Machine-learning estimates, not calculations

| formula | functional | remark | result |
|---|---|---|---|
| trirutile ZnSb₂O₆(100)/trirutile MgSb₂O₆(100) stack | ML-r²SCAN+rVV10 | - | work of separation per unit area 3 J/m2 |
| α-Ti₃AlC₂(0001)/tetragonal FePt(001) stack | ML-r²SCAN+rVV10 | - | work of separation per unit area 4.84 J/m2 |
| P6/mmm TaB2(0001) on R-3m KPrO2(10-14) | ML-r²SCAN+rVV10 | this method failed a lab check: work of separation | work of separation per unit area 1.21 J/m2 |
| monoclinic NbAs₂(001)/monoclinic Te₂O₅(001) stack | ML-r²SCAN+rVV10 | this method failed a lab check: work of separation | work of separation per unit area 1.96 J/m2 |
| Cd(0001) on top of Sc-terminated ScB₂(0001) | ML-r²SCAN+rVV10 | this method has passed no lab check, and failed one on pairs that react | interface separation energy 2.15 J/m2 |
| orthorhombic TiGe₂(111)/rutile RuO₂(110) stack | ML-r²SCAN+rVV10 | - | work of separation per unit area 2.12 J/m2 |
| orthorhombic FeB(001)/cubic TiN(100) stack | ML-r²SCAN+rVV10 | - | work of separation per unit area 2.48 J/m2 |
| orthorhombic Pt₃Ge₂(100)/tetragonal Ta₅Si₃(110) stack | ML-r²SCAN+rVV10 | - | work of separation per unit area 4.42 J/m2 |
| cubic MgPd(110)/tetragonal HfO₂(101) stack | ML-r²SCAN+rVV10 | this method failed a lab check: work of separation | work of separation per unit area 1.22 J/m2 |
| hexagonal PbI₂(0001)/scheelite-type SrZnF₄(001) stack | ML-r²SCAN+rVV10 | - | work of separation per unit area 0.23 J/m2 |
| cubic Ir(110)/bcc Cs(110) stack | ML-r²SCAN+rVV10 | - | work of separation per unit area 1.38 J/m2 |
| cubic BaO(100)/zinc-blende ZnTe(100) stack | ML-r²SCAN+rVV10 | - | work of separation per unit area 0.73 J/m2 |
| Fm-3m HfN(100) on R-3m RbHoSe2(10-14) | ML-r²SCAN+rVV10 | this method failed a lab check: work of separation | work of separation per unit area 1.01 J/m2 |
| K(110) on top of Ca-terminated CaTiO₃(010) | ML-r²SCAN+rVV10 | this method failed a lab check: a work of adhesion's change between two substrates | interface separation energy 0.27 J/m2 |
| cubic LaRu₂(100)/double perovskite Ca₃WO₆(010) stack | ML-r²SCAN+rVV10 | this method failed a lab check: work of separation | work of separation per unit area 1.75 J/m2 |
| hexagonal Ru₇B₃(101̄0)/tetragonal Na₂HgO₂(001) stack | ML-r²SCAN+rVV10 | this method failed a lab check: work of separation | work of separation per unit area 0.98 J/m2 |